# Machine-learning estimates (not first-principles results)

Crystal  Space group  System  Theory  Remark  Result
(111)-oriented Ta$_{4}$Bi surface  P4/nmm  -  ML-r²SCAN  -  surface energy 1.25 J/m²
CsLiThBr$_{6}$  P2$_{1}$2$_{1}$2$_{1}$  -  ML-r²SCAN+rVV10  -  hole mass 8.5 m_e
La$_{2}$Os$_{4}$GaAs$_{3}$  P-4m2  -  ML-r²SCAN  -  plasma frequency 3.13 eV
(10-1)-oriented TiCr$_{2}$Mn$_{2}$Ag$_{4}$ surface  C2/m  -  ML-r²SCAN  -  adsorption energy of O by r2SCAN -1.54 eV
AlN  Fm-3m  Cr$_{\mathrm{Al}}$ defect  ML-r²SCAN with HSE06 band edges  further charges may be stable  transition level above valence band (0/-1) 3.87 eV
amorphous GaTeS (atomic ratio Ga:Te:S = 10:27:63)  -  -  ML-HSE06  a learned potential made the glass  predicted gap without tail states 1.65 eV
NiCu$_{5}$Zn$_{4}$  C2/m  -  ML-r²SCAN  -  plasma frequency 7.32 eV
Nd6CrMoN6  P4/nmm  (110) surface  ML-r²SCAN  -  adsorption energy of F by r2SCAN -2.92 eV
amorphous Si43C19H26N12 at 2.408 g/cm³  -  -  ML-r²SCAN+rVV10  a learned potential made the glass  formation energy -0.13 eV/atom
BaO (110) (rock salt structure)/Ti (0001) interface  -  -  ML-r²SCAN+rVV10 with HSE06 band edges  -  electron barrier -0.16 eV
Tl2Ag4S3  C2/m  interstitial Tl, in the growth that favours it most  ML-r²SCAN with HSE06 band edges  further charges may be stable  formation energy with Fermi level in mid gap 1.30 eV
BaWO$_{4}$ (001) (scheelite structure)/Ti (0001) interface  -  -  ML-r²SCAN+rVV10 with HSE06 band edges  -  electron barrier 1.32 eV